Surrogate-model predictions

## Cu(100) covered by Ca(111)
ML-r2SCAN+rVV10 results
ideal work of separation: 2.1 J m-2

## Au(111) on top of scheelite-structured SrMoO4(112)
ML-r2SCAN+rVV10 results
remark: this method failed a lab check: a work of adhesion's change between two substrates
ideal work of separation: 0.5 J m-2

## Ca(001) on top of Fe2P-structured Pd2Si(0001)
ML-r2SCAN+rVV10 results
remark: this method has passed no lab check, and failed one on pairs that react
ideal work of separation: 2.4 J m-2

## Rb2Te(110) covered by BaSnO3(110)
ML-r2SCAN+rVV10 results
ideal work of separation: 0.9 J m-2